Estimates for ideal, clean interfaces

Compound, Theory, Remark, Work of separation [J/m²]
P4/mbm Hf3Ge2(111) on P4/nmm NdOCl(001), surrogate r²SCAN+rVV10, this method failed a lab check: work of separation, 0.74